README: all listed values are machine-learned estimates of what the stated method would give and should not be cited as calculations or measurements. Some random noise has been added.

The entry for one tantalum atom in place of a host W atom with an adsorbed sodium atom as its nearest neighbour in WS2 monolayer records the estimated HSE06 pairing energy (isolated neutral defects minus neutral pair, positive if bound) as 2.3 eV.
In this work, the E_bind for neutral pair from neutral constituents (energy cost of separating the pair) for the complex formed by a Fe interstitial defect and a H atom occupying a N lattice site in boron nitride (F-43m, #216) at the estimated HSE06 level is 6.0 eV.
Checked the estimated HSE06 E_bind (neutral pair from neutral constituents, energy released on pairing) for the Te–W complex (Te_S–Wᵢ) in zinc-blende ZnS (F4̄3m, #216) and got 0.62 eV.
With exchange and correlation described by estimated HSE06, the E_bind (neutral defects, isolated defects minus complex) for the Ta-W pair (Ta_In–Wᵢ) in IGZO (P2/m, ordered alloy) is about 0.1 eV.
Method: estimated HSE06; property: pairing energy (energy cost of separating the pair) for neutral pair from neutral constituents; structure: the Br_O-Moᵢ complex in beta-gallium oxide; value: -1.33 eV.
